Machine-learning estimates for materials that may not exist (not calculations)

| crystal | space group | case | theory | remark | result |
|---|---|---|---|---|---|
| K3GdF6 | P21/c, #14 | - | ML-DFT (r2SCAN) | - | electronic dielectric constant 2.0 |
| Cu3NbTe3Se | R3m, #160 | - | ML-r²SCAN and r²SCAN+rVV10 | - | electronic dielectric constant 9 |
| CuCoZnO6 | P4mm, #99 | - | ML-r²SCAN+U | - | Drude plasma frequency 1.5 eV |
| BaLa2Ni2Rh2Au | P1, #1 | - | ML-DFT (r2SCAN) | - | heat of formation -0.5 eV atom⁻¹ |
| amorphous germanium-tellurium-selenium-sulfur (39 at.% Ge, 29 at.% Te, 16 at.% Se and 16 at.% S) | - | - | ML-r²SCAN+rVV10 | a learned potential made the glass | mass density 4.6 g/cm³ |
| Ir2Ga13 | P-1, #2 | - | ML-DFT (r2SCAN) | - | bulk modulus K 89 GPa |
| bismuth pyrotitanate (010) surface | Cmcm, #63 | - | ML-r²SCAN+U+rVV10 | - | IP 6.3 eV |
| niobium disilicide (010) surface | Ccce, #68 | - | ML-DFT-PBEsol | - | surface energy σ 2.3 J m-2 |
| HCl2 | Pnnm, #58 | point defect H_i | ML-DD-RSH-CAM | further charges may be stable | ε(+/0) − Ev 3.5 eV |
| fcc Au(100)/orthorhombic LaYO3(110) | - | - | ML-r²SCAN+rVV10 | this method failed a lab check | work of separation (WoS) 1.1 J m-2 |
| NbNi3 contact to Si(100), with interfacial Se | - | - | ML-r²SCAN with HSE06 band edges | this method failed a lab check | n-SBH 0.4 eV |
| Mo3Lu gate on amorphous HfSiO4, interfacial oxygen 4.5 nm⁻² | - | - | ML-DFT (r2SCAN) | a learned potential made the glass; this method failed a lab check | effective metal work function 4.0 eV |
| HgS2O7 | P-1, #2 | - | ML-DD-r²SCANH | - | predicted Eg 6.6 eV |
| IrCr | Pm-3m | - | ML-PBEsol+SOC | - | electron-phonon resistivity at 300 K 17 uOhm cm |
| CoIrTe4 | P2/m | (001) surface | ML-r²SCAN+rVV10 | - | surface energy σ 0.4 J m-2 |
| crystalline WLuN2 on amorphous Al2O3 | - | - | ML-DFT (r2SCAN) | a learned potential made the glass; this method failed a lab check | effective metal work function 4.3 eV |
| BaScMgSn2 | I-4m2, #119 | - | ML-DFT (r2SCAN) | - | heat of formation -0.6 eV atom⁻¹ |
| ZnSe/GaAs0.875Sb0.125 on GaAs(001) | - | - | ML-HSE06+SOC | this method failed a lab check | conduction band offset (GaAs0.875Sb0.125 relative to ZnSe) -0.1 eV |
| interface of GeSn (Sn fraction 0.125) with SiGe (Ge fraction 0.5), pseudomorphic on Ge(110) | - | - | ML-HSE06+SOC | this method failed a lab check | conduction band offset (Si0.5Ge0.5 relative to Ge0.875Sn0.125) 0.0 eV |
| amorphous La51Ba25B24 oxynitride with 6% N | - | - | ML-r²SCAN+rVV10 | a learned potential made the glass | elastic modulus 57 GPa |
| Na3Gd2Br9 | P21/m | - | ML-hybrid DFT (HSE06) | - | electronic dielectric constant 3.1 |
| amorphous Si82Mg10Al8 oxide | - | - | ML-r²SCAN+rVV10 | a learned potential made the glass | elastic modulus 73 GPa |
| a-Hf26.8Si4.5Mg3.1O65.6 | - | - | ML-r²SCAN+rVV10 | a learned potential made the glass | mass density 8.2 g/cm³ |
| Ru3IrGaSn3 | R3, #146 | - | ML-DFT (r2SCAN) | - | shear modulus of elasticity 77 GPa |